Estimated by a model fitted to DFT

ML-predicted r2SCAN gives Te_F + V_F complex in charge state 0 in YF3 (Pnma) (orthorhombic) a migration barrier of 1.77 eV.
ML-predicted r2SCAN gives diffusing Sn interstitials carrying total charge +4 in CaF2 (fluorite-type) a migration barrier of 2.83 eV.
estimated HSE06 predicts that Hf in interstitial configuration, q = +4 in silicon has a kinetic barrier to long-range diffusion of 1.99 eV.
ML-HSE06 predicts that the +2 state of S_O–V_O pair in GeO2 (rutile) has an energy barrier for diffusion (excluding formation) of 2.56 eV.